Estimates for ideal, clean interfaces

At the estimated r2SCAN+rVV10 level, scandium monosulfide (100)/distrontium silicide (001) (remark: this method failed a lab check: work of separation) shows a work of separation of 0.63 J/m². According to estimated r2SCAN+rVV10, the copper(111)/polar orthorhombic hafnia-structured zirconia(110) interface (remark: this method failed a lab check: a work of adhesion's change between two substrates) has a work of separation of 1.29 J/m². According to estimated r2SCAN+rVV10, ZrIr₃(100)/magnesium indium sulfide (100) (remark: this method failed a lab check: work of separation) has a work of separation of 2.52 J/m². At the estimated r2SCAN+rVV10 level, silicon ditelluride (01-11)/tantalum diboride (10-11) shows a work of separation of 1.2 J/m². At the estimated r2SCAN+rVV10 level, ThIr₅(10-10)/ε-GaSe(0001) (remark: this method failed a lab check: work of separation) shows a work of separation of 1.31 J/m². At the estimated r2SCAN+rVV10 level, Pm-3m LiTl(111) on Fm-3m RbH(100) (remark: this method failed a lab check: work of separation) shows a work of separation of 0.64 J/m². According to estimated r2SCAN+rVV10, Sr₃SiO(100)/beryllium telluride (110) has a work of separation of 0.62 J/m². At the estimated r2SCAN+rVV10 level, tantalum diantimonide (10-1)/vanadium(100) shows a work of separation of 2.97 J/m². According to estimated r2SCAN+rVV10, Gd₂BiO₂(001)/sodium hydride (100) (remark: this method failed a lab check: work of separation) has a work of separation of 0.56 J/m². According to estimated r2SCAN+rVV10, Pm-3m ZrIr3(111) on Cmcm ScGe(010) has a work of separation of 3.25 J/m². At the estimated r2SCAN+rVV10 level, platinum manganese (001)/HgCdTe₂(001) [zincblende (100)] (remark: this method failed a lab check: work of separation) shows a work of separation of 1.46 J/m². At the estimated r2SCAN+rVV10 level, molybdenum diselenide (0001)/RbNdSe₂(0001) shows a work of separation of 0.29 J/m².